These calculated values have been blurred a little, so none is exact.

In this work, the pair binding energy for neutral pair from neutral constituents (energy cost of separating the pair) for a pair made of F at the O position and Ga at the Ge position in rutile GeO2 at the approximate HSE06 level is about 4.77 eV.
For a pair made of Al at the Sc position and a Sc vacancy in C-type Sc2O3, the pair binding energy for neutral pair from neutral constituents (energy cost of separating the pair) expected from approximate HSE06 is about 0.73 eV.
The pair binding energy for neutral pair from neutral constituents (energy cost of separating the pair) obtained with approximate HSE06 for a pair made of Re at the Mo position and Se at the S position in 2H-MoS2 (remark: the donor level of Re_Mo is probably too deep) is about 0.11 eV.
Here the pair binding energy for neutral pair from neutral constituents (energy cost of separating the pair) for Ga on Si's site next to Sn on Si's site in diamond cubic Si (Fd-3m) is given by approximate HSE06 as 0.0 eV.
The approximate HSE06 number for the pair binding energy for neutral pair from neutral constituents (energy cost of separating the pair) of a pair made of F at the O position and S at the O position in ZnO is about -0.09 eV.
The table lists the approximate HSE06 pair binding energy for neutral pair from neutral constituents (energy cost of separating the pair) for a pair made of Mg at the Hf position and S at the O position in baddeleyite-type HfO2 as 3.49 eV.
Based on approximate HSE06, the pair binding energy for neutral pair from neutral constituents (energy cost of separating the pair) for F on O's site next to a vacancy of Si in α-quartz SiO2 (P3221) (remark: the host may rearrange around F_O(0)) is estimated at 6.0 eV.
Approximate HSE06 pair binding energy for neutral pair from neutral constituents (energy cost of separating the pair) for a pair made of Mg at the Ga position and S at the As position in GaAs: about 2.3 eV.
This section concerns a pair made of F at the O position and a Ti vacancy in anatase (TiO2) (remark: the host may rearrange around F_O–v_Ti(0); the host may rearrange around v_Ti(0)), whose pair binding energy for neutral pair from neutral constituents (energy cost of separating the pair) in approximate HSE06 is about 2.09 eV.
If approximate HSE06 is used for a pair made of Al at the Si position and Sn at the Si position in alpha-quartz SiO2 (P3221, #154), the resulting pair binding energy for neutral pair from neutral constituents (energy cost of separating the pair) is 0.1 eV.
For a pair made of Si at the In position and Sn at the In position in cubic In2O3, the pair binding energy for neutral pair from neutral constituents (energy cost of separating the pair) at the approximate HSE06 level of theory is about 0.24 eV.
